Predictions of a model fitted to DFT for known or invented materials (not calculations):

## triclinic H28C31BrN3O7 (P1)
ML-r2SCAN with spin–orbit coupling results
valence-band spin splitting: 0.04 meV

## cubic germanium disulphide (GeS2) (Fd-3m)
ML-r2SCAN with spin–orbit coupling results
valence-band spin splitting: 0.00 meV

## monoclinic SrIBr2 (C2/m)
ML-r2SCAN with spin–orbit coupling results
valence-band spin splitting: 0.00 meV

## triclinic BaRaMg2Si2O8 (P-1)
ML-r2SCAN with spin–orbit coupling results
valence-band spin splitting: 0.00 meV

## rhombohedral sodium hexafluoroarsenate(V) (NaAsF6) (R-3)
ML-r2SCAN with spin–orbit coupling results
valence-band spin splitting: 0.00 meV

## Zr2GeO6 (P42/nmc)
ML-r2SCAN with spin–orbit coupling results
valence-band spin splitting: 0.00 meV

## monoclinic S15H20I2NIr (P2_1/m)
ML-r2SCAN with spin–orbit coupling results
valence-band spin splitting: 0.00 meV

## Ac2GeP2N6 (R-3m)
ML-r2SCAN with spin–orbit coupling results
valence-band spin splitting: 0.00 meV

## SrPd3Ru8O16 (P-1)
ML-r2SCAN with spin–orbit coupling results
valence-band spin splitting: 0.00 meV

## monoclinic CdTcS4N (C2/m)
ML-r2SCAN with spin–orbit coupling results
valence-band spin splitting: 0.00 meV

## CsScW2O8 (P-3m1)
ML-r2SCAN with spin–orbit coupling results
valence-band spin splitting: 0.00 meV

## triclinic C10H9Cl2N3Sn (P-1)
ML-r2SCAN with spin–orbit coupling results
valence-band spin splitting: 0.00 meV

## Sr4Ca3Y2Al12O28 (Pm)
ML-r2SCAN with spin–orbit coupling results
valence-band spin splitting: 0.00 meV

## orthorhombic KMgGaF6 (Imma)
ML-r2SCAN with spin–orbit coupling results
valence-band spin splitting: 0.00 meV

## Sc3RhO4Cl4 (Amm2)
ML-r2SCAN with spin–orbit coupling results
valence-band spin splitting: 0.47 meV

## AgTiS(PS4) (Pna21)
ML-r2SCAN with spin–orbit coupling results
valence-band spin splitting: 0.31 meV

## trigonal Li6VO5Cl (P312)
ML-r2SCAN with spin–orbit coupling results
valence-band spin splitting: 0.02 meV

## monoclinic RbTaO6 (Cc)
ML-r2SCAN with spin–orbit coupling results
valence-band spin splitting: 0.75 meV

## orthorhombic NaLiBrCl (Cmcm)
ML-r2SCAN with spin–orbit coupling results
valence-band spin splitting: 0.00 meV

## triclinic C14H9Cl2Br3O3S (P-1)
ML-r2SCAN with spin–orbit coupling results
valence-band spin splitting: 0.00 meV

## orthorhombic LiAgCdF4 (Imma)
ML-r2SCAN with spin–orbit coupling results
valence-band spin splitting: 0.00 meV

## Si17H14ClNO2 (P-1)
ML-r2SCAN with spin–orbit coupling results
valence-band spin splitting: 0.00 meV

## rhombohedral AlAs2AuSe4S2 (R3m)
ML-r2SCAN with spin–orbit coupling results
valence-band spin splitting: 55.15 meV

## monoclinic BAsO3 (P2_1/m)
ML-r2SCAN with spin–orbit coupling results
valence-band spin splitting: 0.00 meV